Ba5Na6Ta2Al4O19 (space group I41/amd) was studied in ML-HSE06, where its predicted VBM–CBM gap equals 5.06 eV. Within ML-HSE06, Zn2(PO4)(OH) (space group P-1) is found to have a predicted VBM–CBM gap of 5.36 eV. Within ML-HSE06, CaYMgAsO6 (space group P4/nmm) is found to have a predicted VBM–CBM gap of 5.12 eV. Sr2NiCuP2 (space group C2/m) was studied in ML-HSE06, where its predicted VBM–CBM gap equals 0.00 eV.